Within ML-r²SCAN+rVV10, amorphous zirconium-tungsten-carbon-hydrogen (23 at.% Zr, 11 at.% W, 24 at.% C and 42 at.% H, 2.375 g/cc) (remark: a learned potential made the glass) is found to have a ΔE_form of -0.21 eV/atom. amorphous Si91N9 at 3.035 g/cm³ was studied in ML-r²SCAN+rVV10 (remark: a learned potential made the glass), where its ΔE_form equals 0.13 eV/atom. iron-tantalum-nickel-boron metallic glass (75 at.% Fe, 7 at.% Ta, 6 at.% Ni and 12 at.% B) was studied in ML-r²SCAN (remark: a learned potential made the glass), where its ΔE_form equals 0.07 eV/atom. amorphous Hf44W38Ti18 oxide was studied in ML-r²SCAN+rVV10 (remark: a learned potential made the glass), where its ΔE_form equals -2.97 eV/atom. Within ML-r²SCAN+rVV10, amorphous germanium-silicon-antimony-selenium (46 at.% Ge, 23 at.% Si, 5 at.% Sb and 26 at.% Se) (remark: a learned potential made the glass) is found to have a ΔE_form of 0.01 eV/atom. a-Hf18.1La15.3Ta2.1O64.5 was studied in ML-r²SCAN+rVV10 (remark: a learned potential made the glass), where its ΔE_form equals -3.73 eV/atom. iron-titanium-boron metallic glass (84 at.% Fe, 5 at.% Ti and 11 at.% B) was studied in ML-r²SCAN (remark: a learned potential made the glass), where its ΔE_form equals 0.06 eV/atom. zirconium-molybdenum-tantalum-silicon metallic glass (76 at.% Zr, 10 at.% Mo, 9 at.% Ta and 5 at.% Si) was studied in ML-r²SCAN (remark: a learned potential made the glass), where its ΔE_form equals 0.05 eV/atom.